ML-DFT (r2SCAN) gives PrSnF7 (P2_1/c) (T = 300 K) a volumetric heat capacity at constant volume of 2.25 MJ/(m³ K). ML-DFT (r2SCAN) gives Sr2In3Ga7Bi3SbS23 (P2_1) (T = 300 K) a volumetric heat capacity at constant volume of 1.58 MJ/(m³ K). ML-DFT (r2SCAN) gives ZnW2O5 (P2_1) (T = 300 K) a volumetric heat capacity at constant volume of 2.72 MJ/(m³ K). ML-DFT (r2SCAN) gives double perovskite Ca2InTaO6 (T = 300 K) a volumetric heat capacity at constant volume of 2.63 MJ/(m³ K).